Machine-learning estimates, not calculations

With ML-r2SCAN, we obtain for diffusion of carbon-site sulfur via carbon vacancies in SiC (F-43m, cubic) (3C, q = 0) a migration barrier of 4.14 eV.